# Output of a DFT surrogate for possibly hypothetical materials (not first-principles results)

At the ML-RPBE level, the (110) surface plane of Bi8Mn (I4/mmm) shows an OH adsorption energy using the revised PBE functional of Hammer, Hansen and Nørskov of 0.3 eV.